BaSe(100)/hexagonal MoS2(0001) interface by ML-r2SCAN+rVV10 with HSE06 band edges → VBM of BaSe relative to MoS2 0.55 eV
orthorhombic Mg1 O11 P4 (space group Cmce) by ML-r²SCAN → static dielectric constant κ 4.72
ZrTi3 (space group P6/mmm) by ML-r2SCAN+rVV10 → ΔHf 0.05 eV per atom
triclinic As4 Ca3 Y2 (space group P1), arsenic-on-yttrium antisite defect (As_Y) by ML-HSE06 (remark: further charges may be stable) → (+/0) thermodynamic transition level above the valence band edge 0.25 eV
amorphous Nb0.9Si0.1O2.45 on InP by ML-r2SCAN with hybrid band edges (remark: a learned potential made the glass; this method failed a lab check) → electron barrier height 1.27 eV
amorphous Se65As35 by ML-r2SCAN+D3 (remark: a learned potential made the glass) → formation energy per atom -0.01 eV per atom
amorphous As29Ge24Ga9S38 by ML-HSE06 (remark: a learned potential made the glass) → estimated electronic gap not counting tail states 2.00 eV
trigonal C1 N3 Pt1 Tl3 Y9 (space group P3m1) by ML-r2SCAN, quasi-harmonic to first order → direction-averaged linear expansion coefficient αL(300 K) computed with the r2SCAN functional 9.9 ppm/K
rhombohedral Ca1 F4 Sr1 (space group R-3m) by ML-HSE06 → electronic contribution to the dielectric constant 2.13
ZrSi2O6 (space group C2/c), (10-1) surface by ML-r²SCAN → ionization energy 7.72 eV
langasite-type Ca3Al3NbSi2O14(10-10) slab by ML-r²SCAN → surface formation energy 1.18 J/m^2
BiGaO3/LaAlxSc1−xO3 (x = 0.5), coherently strained to (001)-oriented KTaO3 by an ML model of a dielectric-dependent hybrid+SOC (remark: this method failed a lab check) → CBM of LaAl0.5Sc0.5O3 relative to BiGaO3 2.30 eV
amorphous Sc2O3-La2O3-In2O3-ZrO2 (26.9 mol% La2O3, 25 mol% In2O3 and 14.8 mol% ZrO2, balance Sc2O3) by ML-r²SCAN (remark: a learned potential made the glass) → static dielectric constant ε0 21.2
Ga2SbAs (space group P-4m2), C on As's site by ML-HSE06 (remark: further charges may be stable) → (0/-) thermodynamic transition level above the valence band edge 0.03 eV
cubic Ti (space group Im-3m), dilute Zn impurity by ML-r²SCAN → heat of solution with respect to the pure elemental solute -0.38 eV
ScErGaAl (space group Pmmm) by ML-r²SCAN → bulk modulus B 76 GPa
Ba2InSn7 (space group P-4m2) by ML-r²SCAN → plasma frequency ωp 4.91 eV
1L WSSe (Se side down) in contact with Ca2N by ML-r2SCAN+rVV10 → work of adhesion W_adh for rigid separation 1.08 J/m^2
1L PtTe2 in contact with Nb2CS2 by ML-r2SCAN+rVV10 → work of adhesion W_adh for rigid separation 0.36 J/m^2
amorphous Mo52Al48 oxynitride with 34% N by ML-r2SCAN+rVV10 (remark: a learned potential made the glass) → elastic modulus 137 GPa
orthorhombic Al1 Rh2(013) slab (space group Pnma) by ML-RPBE → DFT-RPBE adsorption energy E_ads of C 1.89 eV
rhombohedral La2 P1 Te1(0001) slab (space group R-3m) by ML-r²SCAN → work function φ 4.42 eV
trigonal Ba5 O15 Ta4(0001) slab (space group P-3m1) by ML-r²SCAN → ionization energy 5.08 eV
orthorhombic Ga8 In3 Y3 (space group Immm) by ML-r²SCAN → ΔHf -0.44 eV per atom
Ca12Bi7InTi12O48 (space group R-3) by ML-r2SCANh → estimated band-gap energy 3.51 eV
amorphous Mg40As23Ta22Al15 oxide by an ML model of a learned potential → mass per unit volume 4.66 g/cc
amorphous Hf0.42Y0.41Zr0.17OxNy (N/(N+O) = 0.22) by ML-r2SCAN+rVV10 (remark: a learned potential made the glass) → elastic modulus 132 GPa
amorphous Y2O3-SrO-HfO2 (29.9 mol% Y2O3 and 10.4 mol% HfO2, balance SrO) by ML-r2SCAN+rVV10 (remark: a learned potential made the glass) → density (d) 5.08 g/cc
triclinic Cu1 Mg36 Na1 Ni17 Sn5(010) slab (space group P1) by ML-RPBE → DFT-RPBE CO adsorption energy -1.29 eV
orthorhombic P7 Rb1(100) slab (space group Pbcm), from the bulk band edges by ML-HSE06 → ionization energy 4.82 eV
Cu(111) on a MgF2(110) (rutile type) substrate by ML-r2SCAN+rVV10 with HSE06 band edges → electron injection barrier 3.00 eV
NaTl2GdF6 (space group I4/m) by ML-r²SCAN → valence-band hole effective mass 3.15 m₀